The ML-estimated melting temperature T_m of Rh3S2Sb2 is 1300 K.
Product: Y4C3
ML-estimated melting point T_m: 2200 K
The ML-estimated point of fusion of Bi2Te2Ir3 (No. 12) is on the order of 1311 K.
Sr3Tm4O9 (ML-estimated melting point: 2600 kelvins)
Caption: CoIn unit cell. ML-estimated temperature of fusion: 1100 K.
# ML-estimated melting point T_m of RbSrBrCl2: 1175 K